# Predictions of a model fitted to DFT (not simulated directly)

[ML-r2SCAN+rVV10] K2CuMnS4 (space group Pc): predicted least direct gap = 0.32 eV
[ML-DFT-HSE06] NaTl2CeBr6 (space group P2_1/c): predicted least direct gap = 4.18 eV
[ML-DFT-r2SCAN] ordered Na0.6Li0.4VTeO5 (space group P2_1): predicted least direct gap = 2.75 eV
[ML-r2SCAN+U] Cr4O2SeS (space group R32): predicted least direct gap = 1.04 eV
[ML-DFT-HSE06] IrGe3P2 (space group P1): predicted least direct gap = 1.20 eV
[ML-DFT-HSE06] SrAl2In2O7 (space group C2/m): predicted least direct gap = 4.00 eV
[ML-r2SCAN+U] Na2Cd3V2Se8(SeH)2 (space group P2_13): predicted least direct gap = 1.42 eV
[ML-DFT-r2SCAN] FeGeO3(OH) (space group Cc): predicted least direct gap = 1.87 eV